Surrogate-model predictions

- SiC (silicon carbide) (F-43m), diffusion of Si-site I via Si vacancies, 3C, neutral: estimated HSE06 migration barrier 4.79 eV